Machine-learning estimates, not calculations

O-site N with an adjacent O vacancy in charge state +3 in Y3Al5O12 (garnet) was studied in ML-estimated r2SCAN, where its migration energy equals 1.26 eV.

Interstitial Fe diffusion in HfO2 in Pca21 (polar orthorhombic, charge 0) was studied in surrogate r2SCAN, where its migration enthalpy equals 1.51 eV.

Within surrogate r2SCAN, diffusing Ti interstitials [0] in Y2O3 (bixbyite) is found to have a hopping barrier for long-range diffusion of 1.54 eV.

Within ML-estimated r2SCAN, Te(i) with charge +2 in AlAs in F-43m (zinc-blende) is found to have a migration barrier of 1.28 eV.

Interstitial vanadium diffusion in SiC in No. 216 (3C, q = +2) was studied in ML-DFT-HSE06, where its migration barrier equals 2.83 eV.

Vacancy-mediated Sc diffusion in BeO in P63mc (wurtzite, on Be's site, paired with a vacancy of Be, charge -1) was studied in surrogate r2SCAN, where its rate-limiting migration barrier equals 2.32 eV.

Within estimated HSE06, As on interstitial sites in the +3 charge state in rutile TiO2 is found to have a long-range migration barrier of 1.39 eV.

Within ML-r2SCAN, Pt on interstitial sites, q = +1 in BAs (zinc-blende) is found to have a migration barrier of 1.2 eV.

Within ML-estimated HSE06, interstitially diffusing Ta in charge state +3 in hafnon, HfSiO4 is found to have a migration barrier of 0.67 eV.

Within surrogate r2SCAN, Sb substituting Ge and migrating via a Ge vacancy with charge -1 in Ge (diamond-cubic) is found to have a hopping barrier for long-range diffusion of 0.95 eV.

Within ML-predicted r2SCAN, Cd_Ta + V_Ta complex in TaN (WC-type) is found to have an energy barrier for diffusion (excluding formation) of 3.23 eV.

Au atom at an interstitial site in charge state +1 in ZrO2 in P42/nmc (tetragonal) was studied in surrogate r2SCAN, where its kinetic barrier to long-range diffusion equals 1.5 eV.

Within estimated r2SCAN, the Br_Ti–V_Ti complex in TiC (rock-salt) is found to have a migration enthalpy of 5.01 eV.

Within ML-r2SCAN, Pt interstitial in charge state +2 in Cu2O in Pn-3m (cuprite) is found to have a migration energy of 1 eV.

Within ML-HSE06, diffusing O interstitials [+2] in CaF2 (fluorite-type) is found to have a migration enthalpy of 1.16 eV.

Ga_P with a neighbouring V_P, q = -1 in zinc-blende InP was studied in ML-r2SCAN, where its long-range migration barrier equals 2.28 eV.

Within ML-r2SCAN, Zr in interstitial configuration with charge 0 in zinc-blende GaP is found to have a migration energy of 1.7 eV.

Within ML-predicted r2SCAN, diffusing Sb interstitials in the -1 charge state in silicon is found to have a kinetic barrier to long-range diffusion of 0.86 eV.

As hopping via vacancies in C in Fd-3m (diamond-cubic, on C's site, paired with a vacancy of C, charge +1) was studied in ML-estimated r2SCAN, where its kinetic barrier to long-range diffusion equals 8.66 eV.